Calculated results with some random noise added

1. SiC, diffusing Fe interstitials with charge 0, 4H, unpaired electrons: 2: approximate r2SCAN diffusion barrier (within the (0 0 1) plane) 2.16 eV
2. monoclinic HfO2, substitutional Ca on the Hf site directly beside Ba at a site normally held by Hf: approximate HSE06 (remark: the host may rearrange around Ba_Hf–Ca_Hf(0); the host may rearrange around Ba_Hf(0); the host may rearrange around Ca_Hf(0)) binding energy of the neutral pair 1.54 eV
3. β-Si3N4, C_Si-Ge_Si complex: approximate HSE06 +1/0 transition level relative to the CBM (downward) 5.35 eV
4. bixbyite Y2O3, Zr at a site normally held by Y next to Ge on the Y sublattice: approximate HSE06 (-1/-2) level measured from the valence band maximum 5.52 eV
5. α-quartz SiO2, tin at a silicon site beside substitutional phosphorus on the silicon sublattice: approximate HSE06 binding energy (positive if they attract) (P_Si(+1) + Sn_Si(-1) → P_Si–Sn_Si(0)) 1.64 eV
6. hexagonal La2O3 in P-3m1, 1NN complex of a vacant O site with Ge at a site normally held by La: approximate HSE06 transition level above valence band (+1/-1) 3.85 eV
7. wurtzite AlN, nearest-neighbour configuration of one Ca atom in place of a host Al atom and the Ca-on-Al substitution: approximate HSE06 energy gain upon Ca_Al(-1) + Ca_Al(0) → Ca_Al–Ca_Al(-1) 0.36 eV
8. alpha-GaN, Ca-on-Ga substitution directly beside Zn occupying one Ga site: approximate HSE06 binding energy (positive if they attract) (between neutral defects) 0.48 eV
9. C in Fd-3m, nearest-neighbor pair of Ge at a C site and As replacing a C atom: approximate HSE06 pair binding energy (As_C(+1) + Ge_C(0) → As_C–Ge_C(+1)) -2.03 eV
10. β-Ga2O3, Ge occupying one Ga site directly beside substitutional Zr on the Ga site: approximate HSE06 (remark: at or just beyond a band edge in HSE06) transition level above valence band (+2/0) 4.36 eV
11. MgO in Fm-3m, B on the Mg site next to a vacant O site: approximate HSE06 (remark: B_Mg–v_O can rearrange into a lower defect) transition level below conduction band (+1/0) 0.83 eV